These calculated values have been blurred a little, so none is exact.

We report the approximate r2SCAN+rVV10 with HSE06 band edges electron barrier from InGaP2 into MoS2 for a film of rhombohedral MoS2 (0001) on tetragonal InGaP2 (112) [zincblende (110)] as about -0.70 eV.
For the CBO (Tb0.7P0.3O1.1N0.47 relative to GaN) for the interface between Tb0.7P0.3O1.1N0.47 and GaN (remark: a learned potential made the glass; this method failed a lab check: barrier for electrons; 4f levels left out), the approximate r2SCAN with hybrid band edges value is 1.50 eV.
For a bilayer with PbO on top of PtSeTe (remark: this method failed a lab check: barrier for holes), we find the approximate r2SCAN+rVV10 with HSE06 band edges hole barrier from PtSeTe into PbO to be 0.97 eV.
Note on Cd on Ga's site next to S on P's site in zinc-blende GaP (F-43m): lowest energy found relative to the nearest-neighbour configuration for defects 4.52 Å apart in charge state 0 with approximate DFT-r2SCAN is about 0.3 eV.
In this work, the hole barrier from Si0.09375Ge0.90625 into Si for the SiGe (90.625% Ge)/Si interface on Si0.46875Ge0.53125(110) at the approximate HSE06+SOC level is 0.7 eV.
The value we adopt for the approximate DFT-r2SCAN Eb (Ge(Al)⁺¹ + V(Al)⁻¹ ⇌ (Ge(Al)-V(Al))⁰, isolated defects minus complex) of a germanium–vacancy defect pair (Ge(Al)–V(Al)) in AlN (aluminum nitride) (remark: v_Al can rearrange into a lower defect) is about 0.54 eV.
The approximate r2SCAN+rVV10 with HSE06 band edges result for the electron barrier from PtSe2 into Mo0.5W0.5Se2 of a bilayer with Mo0.5W0.5Se2 on top of PtSe2 is about 0.3 eV.
Using approximate DFT-r2SCAN, we find that the upper-bound estimate of the three-dimensional migration energy barrier for interstitial sulfur diffusion in orthorhombic HfO2 (hafnia) (Pca21, polar orthorhombic, charge state +2) is about 1.61 eV.
The short answer is that the approximate DFT-HSE06 E(+1/0) - E_VBM for a manganese–silicon defect pair (Mn(Ga)–Si(Ga)) in GaN (gallium(III) nitride) is 0.83 eV.
If approximate HSE06+SOC is used for AlAs0.625P0.375/In0.625Ga0.375P on GaAs(110), the resulting electron barrier from AlAs0.625P0.375 into In0.625Ga0.375P is -0.11 eV.
The approximate DFT-HSE06 prediction for the Eb (Fermi level at the valence band maximum, isolated defects minus complex) of a magnesium–vacancy defect pair (Mg(Zn)–V(In)) in monoclinic InGaZnO4 (IGZO) (P2/m, long-range-ordered alloy) (remark: the host may rearrange around Mg_Zn–v_In(0); Mg_Zn–v_In can rearrange into a lower defect; the host may rearrange around v_In(0)) is -0.7 eV.
As for MoS2 on WSeTe, the electron barrier from WSeTe into MoS2 with approximate r2SCAN+rVV10 with HSE06 band edges comes out at -1.32 eV.
